Output of a DFT surrogate for known or invented materials (not simulated directly).

crystal	space group	system	functional	remark	ionization energy [eV]
Pr7GaNb8O32	No. 5	(3 0 -1) slab, from the bulk band edges	ML-r2SCAN	4f levels left out	7.22
columbite-type MnV2O6	-	(1 1 0) slab, from the bulk band edges	ML-r2SCAN+U	-	7.11
CaS	No. 225	(3 1 1) slab, from the bulk band edges	ML-r2SCAN+rVV10	-	5.05
Li6Ag3AsS7	P21/m	(001) surface, from the bulk band edges	ML-HSE06	-	5.76
CoFeP4O12	No. 15	(1 0 0) slab, from the bulk band edges	ML-r2SCAN+U	-	6.47
GeS	No. 62	(2 1 0) slab, from the bulk band edges	ML-r2SCAN+rVV10	-	5.34
BeB2C2	No. 59	(0 1 0) slab, from the bulk band edges	ML-r2SCAN	-	3.76
TlVF4·2H2O	No. 15	(1 1 -1) slab, from the bulk band edges	ML-HSE06	-	6.35